At the ML-r2SCAN with HSE06 band edges level, LuSi on GaAs(001) (remark: this method failed a lab check) shows an electron barrier of 0.4 eV.
According to ML-r2SCAN meta-GGA, amorphous cobalt-nickel-boron alloy (61 at.% Co, 4 at.% Ni and 35 at.% B) (remark: a learned potential made the glass) has a density of 7.9 g/cm³.
At the ML-r2SCAN+rVV10 level, Cl4I2PdTl2 in C2/m shows a mean electron mass of 0.5 m_e.
According to ML-r2SCAN+rVV10, the Sb2SrTe4(10-2) surface in C2/m has a surface energy of 0.3 J/m2.